Machine-learning estimates, not calculations

| formula | functional | remark | W$_{sep}$ [J/m2] |
|---|---|---|---|
| Ni(111) on TaN-ended TaN(0001) (ε-TaN structure) | surrogate r2SCAN+rVV10 | this method has passed no lab check, and failed one on pairs that react | 2.8 |
| hexagonal Hf$_{3}$Al$_{3}$C$_{5}$ (0001) on top of Cu3Au-type NbIr$_{3}$ (100) | surrogate r2SCAN+rVV10 | - | 4.9 |
| cubic GaP (100) on top of B3 BeTe (100) | surrogate r2SCAN+rVV10 | - | 1.5 |
| P63/mmc Hf2S(0001) on R-3m RbTmS2(10-14) | surrogate r2SCAN+rVV10 | this method failed a lab check: work of separation | 1.9 |